Surrogate-model predictions

diamond, O on C's site next to Sb on C's site by ML-predicted HSE06 (remark: shallow levels aren't counted) → E(0/-1) − E_VBM 3.58 eV
4H-SiC, Ag on C's site next to Sc on Si's site by ML-HSE06 (remark: shallow levels aren't counted) → thermodynamic charge transition level (+2/+1) from the valence band 0.28 eV
theta-Al2O3, Cu interstitial beside a Sb atom occupying an Al site by estimated HSE06 (remark: shallow levels aren't counted) → thermodynamic charge transition level (+3/+1) from the valence band 3.07 eV
α-quartz SiO2, substitutional Li on the Si sublattice beside a C atom occupying a Si site by ML-estimated HSE06 (remark: shallow levels aren't counted) → transition level above valence band (+1/0) 1.5 eV
β-Si3N4, Ta replacing a Si atom beside Ta substituting for Si by ML-predicted HSE06 (remark: shallow levels aren't counted) → ε(+1/0) referenced to the valence band edge 3.3 eV
zinc-blende BN, 1NN complex of Mn at an interstitial site with the Se-on-N substitution by ML-HSE06 (remark: shallow levels aren't counted) → ε(+3/+2) referenced to the valence band edge 1.46 eV
wurtzite ZnO, S on the O site next to a C interstitial by ML-HSE06 (remark: shallow levels aren't counted) → (+2/+1) level measured from the valence band maximum 1.24 eV
wurtzite GaN [P63mc], nearest-neighbour configuration of substitutional Si on the N site and substitutional Al on the Ga site by ML-HSE06 (remark: shallow levels aren't counted) → +3/+1 thermodynamic level (from VBM) 0.46 eV
2H-WSe2, K interstitial with the Fe_i defect as its nearest neighbour by ML-HSE06 (remark: shallow levels aren't counted) → thermodynamic +3/+2 level above the valence band 0.18 eV
bixbyite In2O3 [Ia-3], interstitial Fe next to the Na-on-In substitution by ML-predicted HSE06 (remark: shallow levels aren't counted) → position of the +1/0 level above the VBM 1.64 eV
cubic Y2O3 [Ia-3], Sr atom occupying an Y site beside P at an O site by estimated HSE06 (remark: shallow levels aren't counted) → energy of the +2/0 transition above the valence band top 2.62 eV
rock-salt MgO, N at a site normally held by O adjacent to Zn at a site normally held by Mg by estimated HSE06 (remark: shallow levels aren't counted) → transition level for +3/+1 relative to the VBM 0.63 eV